Machine-learning estimates, not calculations

[surrogate HSE06] monoclinic HfO2 (P21/c), Lu at a site normally held by Hf immediately neighbouring one K atom in place of a host Hf atom: reaction energy gain for K_Hf(-3) + Lu_Hf(-1) → K_Hf–Lu_Hf(-4) = -0.52 eV
[surrogate HSE06] β-Ga2O3, C_Ga substitution paired with interstitial Li: binding energy with pair and constituents neutral = 0.92 eV
[ML-predicted HSE06] rhombohedral LaAlO3, first-neighbour pair formed by substitutional Nb on the La site and substitutional Ti on the La site: binding energy (positive if they attract) (Fermi level at the valence band's top) = 0.07 eV
[ML-estimated HSE06] 4H-SiC, first-neighbour pair formed by substitutional Ag on the C site and one Ga atom in place of a host Si atom: equilibrium binding energy at the conduction band's bottom = -1.46 eV
[ML-estimated HSE06] ZrSiO4 (I41/amd), Sn_Zr-Sn_Zr pair: reaction energy gain for Sn_Zr(-2) + Sn_Zr(0) → Sn_Zr–Sn_Zr(-2) = 0.16 eV
[surrogate HSE06] θ-Al2O3 (C2/m), Sb_Al-Al_i pair: charge-conserving binding energy for Sb_Al(-1) + Al_i(+1) → Sb_Al–Al_i(0) = 2.68 eV
[ML-estimated HSE06] wurtzite AlN (P63mc), nearest-neighbour pair of the Sn-on-Al substitution and substitutional S on the N site: stabilization energy of the pair in S_N(0) + Sn_Al(-1) → S_N–Sn_Al(-1) = 1 eV
[ML-estimated HSE06] diamond cubic Si (Fd-3m), Pd on the Si site next to a Ni atom at an interstitial site: defect-pair binding energy for Pd_Si(0) + Ni_i(0) → Pd_Si–Ni_i(0) = 0.5 eV
[estimated HSE06] zinc-blende GaAs, Ca in place of one Ga atom next to substitutional Te on the As sublattice: pair binding energy at total charge 0 = 0.43 eV
[surrogate HSE06] InGaZnO4 (P2/m), vacancy on the O site beside Ge in place of one Zn atom, an ordered alloy: binding energy for E_F pinned at mid-gap = -1.39 eV
[estimated HSE06] monoclinic ZrO2, complex of N at an O site and interstitial Cu: binding energy with pair and constituents neutral = 3.93 eV
[ML-HSE06] wurtzite GaN (P63mc), first-neighbour pair formed by Sb at a site normally held by Ga and a single Sc atom replacing Ga: binding energy (positive if they attract) (between neutral defects) = 0.04 eV
[ML-HSE06] h-BN (P63/mmc), Y occupying one B site and substitutional Ca on the B site side by side: binding energy (positive if they attract) (Ca_B(-1) + Y_B(0) → Ca_B–Y_B(-1)) = 0.68 eV
[surrogate HSE06] wurtzite ZnO, nearest-neighbor pair of an extra, interstitial Be atom and Cu replacing a Zn atom: E_B (neutral) = 1.59 eV
[ML-estimated HSE06] sinoite (Si2N2O), vacancy on the Si sublattice with the Cd-on-Si substitution as its nearest neighbour: charge-conserving binding energy for Cd_Si(-2) + v_Si(-2) → Cd_Si–v_Si(-4) = -0.96 eV
[surrogate HSE06] low quartz (SiO2), single Si vacancy directly beside C at an interstitial site: neutral-state association energy = 6.48 eV